Machine-learning estimates, not calculations

Cu on interstitial sites [+1] in orthorhombic YF3 was studied in estimated r2SCAN, where its diffusion barrier equals 0.91 eV.

Within ML-estimated r2SCAN, mobile interstitial Be with charge 0 in GaAs [F-43m] (zinc-blende) is found to have a migration barrier of 0.86 eV.